Estimated by a model fitted to DFT

compound & theory & remark & work of separation [J/m²] \\
\hline
γ′-Cu$_3$Al(021) on a wurtz-stannite Cu$_2$CdSiSe$_4$(010) substrate & ML-predicted r2SCAN+rVV10 & this method failed a lab check: work of separation & 1 \\
monoclinic Bi$_2$O$_3$(10$\bar{1}$) on a tetragonal BaMoO$_4$(112) substrate & ML-predicted r2SCAN+rVV10 & - & 0.4 \\
cubic PbSe(110) on an orthorhombic In$_4$Te$_3$(010) substrate & ML-predicted r2SCAN+rVV10 & - & 0.5 \\
interface between Ta(110) and In$_2$O$_3$(11$\bar{2}$0) (corundum structure) & ML-predicted r2SCAN+rVV10 & this method failed a lab check: a work of adhesion's change between two substrates & 3.8 \\
cubic ZrRu(111) on a rhombohedral PtTe(0001) substrate & ML-predicted r2SCAN+rVV10 & - & 2.4 \\
I4/mmm Ba3In2O6(001) on Pnma ThS2(100) & ML-predicted r2SCAN+rVV10 & - & 0.4 \\
cubic Ca(110) on a MoSi2-type TaNi$_2$(110) substrate & ML-predicted r2SCAN+rVV10 & - & 2.3 \\
rock-salt LiF(100) on an orthorhombic TlI(111) substrate & ML-predicted r2SCAN+rVV10 & - & 0.2 \\
A15 Cr$_3$Si(100) on a rutile RuO$_2$(110) substrate & ML-predicted r2SCAN+rVV10 & - & 4.3 \\
rutile RuO$_2$(101) on a TiO$_2$(100) [P4$_2$/mnm] substrate & ML-predicted r2SCAN+rVV10 & this method failed a lab check: work of separation & 0.7 \\
hexagonal Pd$_2$Si(0001) on a hexagonal C(0001) substrate & ML-predicted r2SCAN+rVV10 & - & 0.5 \\
B2 PrMg(100) on a bcc V(100) substrate & ML-predicted r2SCAN+rVV10 & - & 2.7 \\